These calculated values have been blurred a little, so none is exact

Q: What does approximate HSE06 hybrid DFT give for a defect pair of a Cd-on-Ga substitution and a P-on-N substitution in gallium(III) nitride (remark: Cd_Ga–P_N(+5) can rearrange into a lower defect; Cd_Ga–P_N(+5) may not be converged; Cd_Ga–P_N can rearrange into a lower defect)?
A: The association energy (energy cost of separating the pair) for (Cd(Ga)–P(N))^5+ formed from Cd(Ga)^1+ + P(N)^1+ + 3 h⁺ is 3.24 eV.